Within ML-r²SCAN, amorphous SiO2/HfO2 with an oxide layer of 50% Ge and 50% Mo (remark: a learned potential made the glass; this method failed a lab check; the HfO2 is largely crystalline) is found to have a threshold voltage shift of -0.189 V. (SnO₂)₀.₇₈₉(Ga₂O₃)₀.₁₁₁(ZnO)₀.₁ glass was studied in ML-r²SCAN (remark: a learned potential made the glass), where its εs equals 14.2. Within ML-r2SCAN+rVV10, a cubic Mg₂Ge(110)/orthorhombic Zn₂PN₃(100) stack (remark: this method failed a lab check) is found to have a work of separation W_sep of 1.24 J/m^2. Within ML-r²SCAN, YMoInC [P63mc] is found to have an estimated E_gap of 0.00 eV. Within ML-r2SCAN with HSE06 band edges, the point defect Ptᵢ in AuAsO₄ [C2/c] (remark: further charges may be stable) is found to have a donor level (+/0) above Ev of 2.09 eV. Within ML-r2SCAN+U, a neutral O vacancy in AgMn3(CO3)4 [R32] (O-rich) is found to have a formation enthalpy of 2.85 eV. Within ML-GGA-PBEsol, the (11-24) surface of SrZrB4 [P6/mmm] is found to have a WF of 2.79 eV. Within ML-r2SCAN+rVV10 with HSE06 band edges, the point defect I_Se in CaSe [Fm3̄m] (remark: further charges may be stable) is found to have a donor level (+/0) above Ev of 2.94 eV. Within ML-r2SCAN+U, LaWO3 [R3c] is found to have a ΔHf of -2.82 eV per atom. Within ML-r2SCAN+rVV10, Ti₀.₈₄Y₀.₁₆O₁.₃₀₃N₀.₄₁₁ glass (remark: a learned potential made the glass) is found to have a mass density ρm of 4.30 g cm⁻³. a tetragonal Ta₂Se(001)/monoclinic SrSiO₃(101̄) stack was studied in ML-r2SCAN+rVV10 (remark: this method failed a lab check), where its work of separation W_sep equals 0.37 J/m^2. BeCoAlO₄ [P4₁22] was studied in ML-r2SCAN+U, where its hole effective mass equals 5.4 m₀. Ga₇Ge₁₂Te₈₁ glass (at.%) was studied in ML-r2SCAN+D3 (remark: a learned potential made the glass), where its formation energy per atom equals 0.02 eV per atom. AgNbO3/KTa0.25Nb0.75O3 on SrTiO3(001) was studied in an ML model of a dielectric-dependent hybrid+SOC (remark: this method failed a lab check), where its conduction band offset (KTa₀.₂₅Nb₀.₇₅O₃ relative to AgNbO₃) equals 0.02 eV. The (101) facet of C₅H₄NI [Fdd2] (from the bulk band edges) was studied in ML-r2SCAN+rVV10, where its ionization energy equals 5.88 eV. Within ML-r2SCAN+rVV10, the point defect V_Nb× in NbTlTe₂I₆ [P4̄m2] (niobium chemical potential at its upper limit) is found to have a formation enthalpy of 4.00 eV. Within ML-HSE06+SOC, In0.25Al0.75P/Al0.3125Ga0.6875P on GaAs(001) (remark: this method failed a lab check) is found to have a valence band offset (In₀.₂₅Al₀.₇₅P relative to Al₀.₃₁₂₅Ga₀.₆₈₇₅P) of -0.35 eV. Fm-3m KCl(100) on P63/mmc InGaO3(0001) was studied in ML-r2SCAN+rVV10 with HSE06 band edges, where its valence band offset (KCl relative to InGaO₃) equals -0.05 eV. the PdTe₂/PtS₂ monolayer junction was studied in ML-r2SCAN+rVV10, where its unrelaxed work of separation W_sep equals 0.27 J/m^2. Within ML-r2SCAN+rVV10, an orthorhombic SiB₃(110)/SiC(110) [F4̄3m] stack (remark: this method failed a lab check) is found to have a work of separation W_sep of 3.33 J/m^2. Within ML-r²SCAN, Hg₂MgS₃ [Cmc2₁] is found to have an electronic contribution to the dielectric constant from r2SCAN of 6.34. Within ML-HSE06+SOC, In0.4375Ga0.5625Sb/In0.25Al0.75Sb on InP(001) (remark: this method failed a lab check) is found to have a conduction band offset (In₀.₂₅Al₀.₇₅Sb relative to In₀.₄₃₇₅Ga₀.₅₆₂₅Sb) of 0.19 eV. amorphous P0.8Y0.2O2.3 on 4H-SiC was studied in ML-r2SCAN with hybrid band edges (remark: a learned potential made the glass; this method failed a lab check), where its conduction band offset (P₀.₈Y₀.₂O₂.₃ minus 4H-SiC) equals 4.23 eV. Within ML-r²SCAN, amorphous Hf37La34Zr23Al6 oxynitride with 42% N (remark: a learned potential made the glass) is found to have an εs of 24.7. Within ML-r2SCAN+rVV10, P63/mmc BaNiO3(11-20) on P42/mnm RuO2(110) (remark: this method failed a lab check) is found to have a work of separation W_sep of 1.53 J/m^2. Within ML-r²SCAN, Ca₅TiZn₂Ga₆O₁₈ [P4/mmm] (remark: without LO-TO splitting) is found to have a top zone-centre optical mode of 800 cm-1. The (102) facet of BaAgO₂ [P4/mmm] was studied in ML-r²SCAN, where its WF equals 4.28 eV. Within ML-HSE06, on the structure from r2SCAN+rVV10, Sc₃RhS₆ [R3] is found to have an electronic contribution to the relative permittivity at the HSE06 level of 8.3. SrSO₄ [Pnma] was studied in ML-HSE, where its estimated E_gap equals 8.19 eV. Within ML-r2SCAN+rVV10 with HSE06 band edges, monoclinic Pt₃Si(111̄)/orthorhombic InSbS₃(001) (remark: this method failed a lab check) is found to have an n-type Schottky barrier of 0.60 eV. the Au(110)/BiOBr monolayer junction was studied in ML-r2SCAN+rVV10 with HSE06 band edges (remark: this method failed a lab check), where its n-type Schottky barrier equals -0.28 eV. Within ML-r2SCAN+rVV10 with HSE06 band edges, the point defect Tm_Cd in ordered Mg₀.₂Cd₀.₈S [R3m] (remark: further charges may be stable; 4f levels left out) is found to have a donor level (+/0) above Ev of 2.36 eV.